Machine-learning estimates, not calculations

With surrogate r2SCAN+rVV10, we obtain for ZrN(100) (Fm-3m) with an Ir3Si(001) (I4/mcm) overlayer a work of separation of 3.69 J/m².

Calculations on W5Si3(110) (I4/mcm) with a Ni3Si(111) (Pm-3m) overlayer with surrogate r2SCAN+rVV10 yield a work of separation of 4.39 J/m².

With surrogate r2SCAN+rVV10, we obtain for Sr(0001) (P6_3/mmc) with an YZn(100) (Pm-3m) overlayer a work of separation of 1.67 J/m².

Calculations on YPtSb(110) (F-43m) with a GaAs(110) (F-43m) overlayer with surrogate r2SCAN+rVV10 yield a work of separation of 1.17 J/m².

Calculations on NiGe(011) (Pnma) with a Th(110) (Fm-3m) overlayer with surrogate r2SCAN+rVV10 yield a work of separation of 3.14 J/m².

With surrogate r2SCAN+rVV10, we obtain for Pnma K2SO4(100) on R-3m AgScO2(0001) a work of separation of 0.97 J/m².

With surrogate r2SCAN+rVV10, we obtain for Pm-3m Pd3Sn(100) on P-3m1 MgAl2C2(0001) (remark: this method failed a lab check: work of separation) a work of separation of 3.02 J/m².

With surrogate r2SCAN+rVV10, we obtain for WP2(021) (Cmc2_1) with a RuO2(110) (P4_2/mnm) overlayer a work of separation of 1.97 J/m².